Machine-learning estimates, not calculations

| Compound | Theory | Remark | Work of separation W$_{sep}$ [J/m^2] |
|---|---|---|---|
| NbGe$_2$ (0001)/Nb$_2$GaC (0001) junction | surrogate r2SCAN+rVV10 | - | 4.63 |
| Al (111) on top of MoN (10$\bar{1}$0) | surrogate r2SCAN+rVV10 | this method has passed no lab check, and failed one on pairs that react | 2.22 |
| Ti$_5$Se$_4$ (100)/HfSiS (001) junction | surrogate r2SCAN+rVV10 | - | 0.29 |
| TeO$_2$ (101)/BeO (11$\bar{2}$0) junction | surrogate r2SCAN+rVV10 | - | 0.82 |
| Ni$_3$Si (100)/Pt$_2$B (0001) junction | surrogate r2SCAN+rVV10 | - | 4.57 |
| CoGa (110)/TiSi (001) junction | surrogate r2SCAN+rVV10 | - | 2.79 |
| Ti$_3$O (0001)/Ti$_2$InN (0001) junction | surrogate r2SCAN+rVV10 | - | 4.55 |
| YbIn (110)/HoRh (110) junction | surrogate r2SCAN+rVV10 | - | 2.18 |